Estimates from a network trained on simulations for real and hypothetical materials

Formula & Method & Remark & Result \\
\hline
a-TbBO3/InGaAs2 heterojunction & ML-r²SCAN with hybrid band edges & a learned potential made the glass; this method failed a lab check; 4f levels left out & CBM of TbBO3 relative to InGaAs2 3.56 eV \\
a-Mg0.7Sb0.3O1.45/WSe2 monolayer heterojunction & ML-r²SCAN with hybrid band edges & a learned potential made the glass; this method failed a lab check & CBM of Mg0.7Sb0.3O1.45 relative to WSe2 0.66 eV \\
a-B0.6Hf0.4O1.7/MoS2 monolayer heterojunction & ML-r²SCAN with hybrid band edges & a learned potential made the glass; this method failed a lab check & CBM of B0.6Hf0.4O1.7 relative to MoS2 2.66 eV \\
a-Mg2Nb2O7/GaN heterojunction & ML-r²SCAN with hybrid band edges & a learned potential made the glass; this method failed a lab check & CBM of Mg2Nb2O7 relative to GaN 1.11 eV \\
a-Ti0.6Ga0.4O1.1N0.47/WS2 monolayer heterojunction & ML-r²SCAN with hybrid band edges & a learned potential made the glass; this method failed a lab check & CBM of Ti0.6Ga0.4O1.1N0.47 relative to WS2 0.30 eV \\
a-Hf0.5Si0.5O1.71N0.19/GaN heterojunction & ML-r²SCAN with hybrid band edges & a learned potential made the glass; this method failed a lab check & CBM of Hf0.5Si0.5O1.71N0.19 relative to GaN 2.67 eV \\
amorphous HfO2 on monolayer WSe2 & ML-r²SCAN with hybrid band edges & a learned potential made the glass; this method failed a lab check & CBM of HfO2 relative to WSe2 1.53 eV \\
a-Dy0.6Zr0.4O1.7/MoSe2 monolayer heterojunction & ML-r²SCAN with hybrid band edges & a learned potential made the glass; this method failed a lab check; 4f levels left out & CBM of Dy0.6Zr0.4O1.7 relative to MoSe2 2.65 eV \\
a-Al2Ba2O5/InAlAs2 heterojunction & ML-r²SCAN with hybrid band edges & a learned potential made the glass; this method failed a lab check & CBM of Al2Ba2O5 relative to InAlAs2 1.77 eV \\
a-AlO1.29N0.14/Si heterojunction & ML-r²SCAN with hybrid band edges & a learned potential made the glass; this method failed a lab check & CBM of Al1O1.29N0.14 relative to Si 1.41 eV \\
amorphous GaYO3 on monolayer MoS2 & ML-r²SCAN with hybrid band edges & a learned potential made the glass; this method failed a lab check & CBM of GaYO3 relative to MoS2 2.14 eV \\
a-Mg0.7Ta0.3O1.45/MoSe2 monolayer heterojunction & ML-r²SCAN with hybrid band edges & a learned potential made the glass; this method failed a lab check & CBM of Mg0.7Ta0.3O1.45 relative to MoSe2 2.39 eV \\
a-Si2Ta2O9/GaP heterojunction & ML-r²SCAN with hybrid band edges & a learned potential made the glass; this method failed a lab check & CBM of Si2Ta2O9 relative to GaP 1.16 eV \\
amorphous Pr0.9Si0.1O1.55 on 4H-SiC & ML-r²SCAN with hybrid band edges & a learned potential made the glass; this method failed a lab check; 4f levels left out & CBM of Pr0.9Si0.1O1.55 relative to 4H-SiC 0.32 eV \\
a-GeO2/InAs heterojunction & ML-r²SCAN with hybrid band edges & a learned potential made the glass; this method failed a lab check & CBM of GeO2 relative to InAs 2.25 eV \\
a-La0.7Ga0.3O1.5/SiGe heterojunction & ML-r²SCAN with hybrid band edges & a learned potential made the glass; this method failed a lab check & CBM of La0.7Ga0.3O1.5 relative to SiGe 1.99 eV \\
a-Al2O3/GaP heterojunction & ML-r²SCAN with hybrid band edges & a learned potential made the glass; this method failed a lab check & CBM of Al2O3 relative to GaP 1.77 eV \\
a-Si0.8Al0.2O1.9/Si3Ge heterojunction & ML-r²SCAN with hybrid band edges & a learned potential made the glass; this method failed a lab check & CBM of Si0.8Al0.2O1.9 relative to Si3Ge 3.22 eV \\
amorphous Sc0.8Zr0.2O1.6 on Si & ML-r²SCAN with hybrid band edges & a learned potential made the glass; this method failed a lab check & CBM of Sc0.8Zr0.2O1.6 relative to Si 1.47 eV \\
a-LuTaO4/4H-SiC heterojunction & ML-r²SCAN with hybrid band edges & a learned potential made the glass; this method failed a lab check & CBM of LuTaO4 relative to 4H-SiC 0.37 eV \\
amorphous La0.8B0.2O1.5 on GaN & ML-r²SCAN with hybrid band edges & a learned potential made the glass; this method failed a lab check & CBM of La0.8B0.2O1.5 relative to GaN 2.00 eV \\
a-SrS/Si3Ge heterojunction & ML-r²SCAN with hybrid band edges & a learned potential made the glass; this method failed a lab check & CBM of SrS relative to Si3Ge 1.24 eV \\
a-La2O3/SiGe3 heterojunction & ML-r²SCAN with hybrid band edges & a learned potential made the glass; this method failed a lab check & CBM of La2O3 relative to SiGe3 2.43 eV \\
amorphous Sc0.7Y0.3O1.5 on GaN & ML-r²SCAN with hybrid band edges & a learned potential made the glass; this method failed a lab check & CBM of Sc0.7Y0.3O1.5 relative to GaN 1.61 eV \\